Read every value below as a machine-learned estimate of what the stated method would give, not as a calculation or measurement. Some random noise has been added.

System: one Ta atom in an interstitial position at the HfC (rock salt)/Ge(111) interface (remark: an idealized interface); functional: estimated r2SCAN; dopant segregation energy (positive if the dopant prefers the semiconductor interior to every interface site): -3.7 eV.
For the dopant segregation energy (positive if the dopant prefers the semiconductor interior to every interface site) for substitutional In in the interfacial region of Zr5Ge3/Si(001) (remark: an idealized interface), the estimated r2SCAN value is -2.6 eV.
Method: estimated r2SCAN; property: energy of segregation (dopant at the optimal interface site minus dopant in the semiconductor); structure: an interstitial Li atom at the plane of contact between amorphous Hf0.5Zr0.5O1.45N0.36 and Si(001) (remark: an idealized interface; a learned potential made the glass); value: about -1.64 eV.
Checked the estimated r2SCAN dopant segregation energy for substitutional C on the Si site at the junction of HfN and Si(001) (remark: an idealized interface) and got about 0.0 eV.
We consider one Zn atom in place of a host Ge atom at the plane of contact between Yb and Ge(111) (remark: an idealized interface), for which the estimated r2SCAN best-site segregation energy is -0.73 eV.
